Estimates, from a fitted model

# ML-estimated bandgap [electron volts]; ML-estimated T_m [kelvins]; ML-estimated polycrystalline shear modulus [gigapascals]; ML-estimated static dielectric constant
ZnY$_2$S$_{1.48}$Se$_{2.52}$: 2.2, 1675, 26.5, 12.1
Rb2CaGeS4: 3.6, 1243, 11.9, 8.8
Ca$_2$CdH$_4$IN$_5$ (P2$_1$/c, no. 14): 3.1, 910, 19.6, 8.9
BaZn$_2$N$_2$ (barium zinc nitride): 1.4, 1507, 54, 30.7
Si6As: 1.0, 1352, 58, 12.2
NaNb$_2$PSe$_{10}$: 1.3, 953, 12.3, 11.0
Br$_3$OV: 1.7, 392, 6.1, 5.7
BaCu$_2$Ge$_{0.09}$Sn$_{0.91}$Se$_4$: 1.6, 1114, 20.6, 12.3
Cs$_{0.3}$Rb$_{5.7}$Ho$_{21}$Te$_{34}$Cl: 1.3, 1671, 17.3, 13.4
AgInSm$_4$Te$_8$ (silver indium samarium telluride): 0.9, 1395, 21.8, 18.5
CsK(AsSe$_4$)$_2$: 1.9, 695, 7.9, 10.3
BiAsS$_4$: 1.5, 836, 15.8, 32.1
Zn$_2$NiIrS$_6$ (zinc nickel iridium sulfide): 0.9, 1261, 36.5, 13.8
TaAgAs$_2$Se$_6$: 1.0, 951, 16.2, 26.7
InP$_2$S$_4$Cl: 2.4, 697, 11.3, 15.1
In16.65Ge9.35Te38: 0.79, 833, 12.9, 22.9
Cs$_{0.68}$Rb$_{0.32}$GaS$_2$ (cesium rubidium gallium sulfide): 3.7, 1166, 11.6, 8.0
RbTlZnS$_2$ (rubidium thallium zinc sulfide): 2.6, 1032, 14.2, 15.4
K$_2$Hg$_3$I$_8$ (potassium mercury iodide): 2.5, 530, 5.4, 11.1
KSiNO$_4$: 3.8, 777, 18.1, 5.5
Li2ZnSnTe4: 1.1, 944, 11.3, 9.9
Dy$_3$Al$_3$Pb$_2$O$_{13}$ (dysprosium aluminum lead oxide): 3.0, 1859, 80, 16.1
NiSe$_{1.6}$S$_{0.4}$: 0.18, 1045, 42.6, 16.0
K$_{1.8}$Cs$_{0.2}$S$_5$ (potassium cesium sulfide): 2.5, 601, 8.0, 7.2
In$_4$Hg$_6$Ge$_3$Se$_{18}$: 1.5, 1003, 16.7, 15.5
LiCu$_3$SiS$_4$: 3.0, 1222, 30.1, 8.2
CuMn(PO$_4$)(OF) (P$\bar{1}$, no. 2): 2.1, 1156, 45.9, 8.6
NP: 2.7, 907, 59, 9.9
CsZn₄In₅Se₁₂: 2.0, 1256, 16.8, 10.2
Rb$_2$Ba$_{12}$ZnSe$_{11}$S$_3$: 3.0, 1619, 19.4, 10.9
KTbSe3.8S0.2: 1.8, 1147, 18.7, 11.2
CsPbI$_{0.56}$Br$_{2.44}$: 2.3, 803, 7.3, 20.7